Estimated by a model fitted to DFT

When C_O bound to a nearest-neighbour O vacancy with charge -2 in BeO (space group P63mc) (wurtzite) is calculated with surrogate r2SCAN, the kinetic barrier to long-range diffusion is 5.18 eV. We ran ML-estimated HSE06 on interstitial cobalt diffusion in SiC (space group P63mc) (4H, charge 0) and found that its migration barrier is 1.5 eV. We ran ML-estimated r2SCAN on interstitial C atoms in the +4 charge state in tetragonal ZrO2 and found that its diffusion barrier is 1.44 eV. We ran estimated r2SCAN on interstitial phosphorus diffusion in Ga2O3 (space group C2/m) (β-phase, charge +1) and found that its energy barrier for diffusion (excluding formation) is 0.93 eV. When interstitially diffusing Ta carrying total charge +1 in BAs (space group F-43m) (zinc-blende) is calculated with surrogate r2SCAN, the migration energy is 2.6 eV. We ran estimated r2SCAN on the +1 state of Pd_i in AlAs (space group F-43m) (zinc-blende) and found that its diffusion barrier is 0.36 eV. When interstitially diffusing Co in charge state +1 in orthorhombic YF3 is calculated with ML-r2SCAN, the diffusion barrier is 1.36 eV. We ran ML-r2SCAN on interstitial Bi carrying total charge +3 in GaP (zinc-blende) and found that its migration barrier is 1.47 eV. We ran ML-estimated r2SCAN on Cu_Zn–V_Zn pair [-3] in wurtzite ZnO and found that its hopping barrier for long-range diffusion is 1.18 eV. We ran surrogate r2SCAN on Cu_Ga–V_Ga pair with charge -4 in GaN (space group P63mc) (wurtzite) and found that its migration energy is 2.05 eV. We ran surrogate r2SCAN on interstitial Ni carrying total charge +1 in Al2O3 (space group C2/m) (θ-phase) and found that its migration barrier is 0.16 eV. When Te on the O site paired with a O vacancy carrying total charge 0 in bixbyite Y2O3 is calculated with ML-predicted HSE06, the diffusion barrier is 3.23 eV. When diffusing Si interstitials in charge state +2 in Hf0.5Zr0.5O2 in hafnia's polar orthorhombic form, with Hf and Zr in alternate (001) planes is calculated with estimated r2SCAN, the migration barrier is 1.65 eV. When diffusion of interstitial vanadium in zinc telluride (space group F-43m) (zinc-blende, q=+1) is calculated with ML-estimated HSE06, the migration barrier is 0.89 eV. When interstitial palladium diffusion in TiO2 (space group P42/mnm) (rutile, charge +4) is calculated with ML-r2SCAN, the rate-limiting migration barrier is 1.64 eV. When germanium migration by the vacancy mechanism in MgO (space group Fm-3m) (rock-salt, on Mg's site, paired with a vacancy of Mg, charge -2) is calculated with estimated r2SCAN, the migration enthalpy is 2.25 eV. We ran estimated r2SCAN on interstitial Cu atoms [+2] in ZnSe (space group F-43m) (zinc-blende) and found that its long-range migration barrier is 0.33 eV. When Mn_i with charge +3 in Ge (diamond-cubic) is calculated with ML-r2SCAN, the energy barrier for diffusion (excluding formation) is 0.65 eV. We ran surrogate r2SCAN on He migration by the interstitial mechanism in CdTe (space group F-43m) (zinc-blende, charge 0) and found that its migration barrier is 0.59 eV. We ran ML-HSE06 on Au on interstitial sites with charge 0 in Si (space group Fd-3m) (diamond-cubic) and found that its energy barrier for diffusion (excluding formation) is 0.34 eV. When Sn migration by the interstitial mechanism in CaF2 (space group Fm-3m) (fluorite-type, charge +4) is calculated with ML-estimated r2SCAN, the migration barrier is 2.83 eV. When C hopping via vacancies in GeO2 (space group P42/mnm) (rutile, on O's site, paired with a vacancy of O, charge +2) is calculated with ML-estimated r2SCAN, the kinetic barrier to long-range diffusion is 2.57 eV. We ran surrogate r2SCAN on the interstitial Pt atom in the +2 charge state in zinc-blende ZnS and found that its migration enthalpy is 1.02 eV. When the Si interstitial with charge -2 in LaAlO3 (rhombohedral) is calculated with estimated r2SCAN, the hopping barrier for long-range diffusion is 1.33 eV.